In0.3125Ga0.6875As/Si0.5625Ge0.4375, (001) orientation, at the in-plane lattice constant of GaAs | ML-HSE06+SOC (remark: this method failed a lab check) | valence band discontinuity ΔEv (positive if higher in In0.3125Ga0.6875As) -0.02 eV
In0.1875Al0.6875Ga0.125N/Mg0.125Cd0.25Zn0.625O, (0001) orientation, at the in-plane lattice constant of InN | ML-HSE06+SOC (remark: this method failed a lab check) | valence band discontinuity ΔEv (positive if higher in In0.1875Al0.6875Ga0.125N) -0.07 eV
In0.8125Ga0.1875P/In0.75Ga0.25P, (001) orientation, at the in-plane lattice constant of In0.25Ga0.75As | ML-HSE06+SOC (remark: this method failed a lab check) | valence band discontinuity ΔEv (positive if higher in In0.8125Ga0.1875P) 0.02 eV
CdS/InAs0.4375P0.5625, (001) orientation, at the in-plane lattice constant of AlAs | ML-HSE06+SOC (remark: this method failed a lab check) | valence band discontinuity ΔEv (positive if higher in CdS) -1.30 eV
In0.5625Al0.4375As/AlAs0.5625Sb0.4375, (110) orientation, at the in-plane lattice constant of InP | ML-HSE06+SOC (remark: this method failed a lab check) | valence band discontinuity ΔEv (positive if higher in In0.5625Al0.4375As) -0.16 eV
In0.375Al0.25Ga0.375Sb/In0.75Ga0.25As, (001) orientation, at the in-plane lattice constant of InP | ML-HSE06+SOC (remark: this method failed a lab check) | valence band discontinuity ΔEv (positive if higher in In0.375Al0.25Ga0.375Sb) 0.83 eV
Hg0.375Mg0.625S0.8125Te0.1875/InAs0.9375Sb0.0625, (110) orientation, at the in-plane lattice constant of AlSb | ML-HSE06+SOC (remark: this method failed a lab check) | valence band discontinuity ΔEv (positive if higher in Hg0.375Mg0.625S0.8125Te0.1875) -0.86 eV
In0.625Ga0.375As0.0625P0.9375/In0.4375Al0.5625As0.5P0.5, (001) orientation, at the in-plane lattice constant of InP | ML-HSE06+SOC (remark: this method failed a lab check) | valence band discontinuity ΔEv (positive if higher in In0.625Ga0.375As0.0625P0.9375) 0.12 eV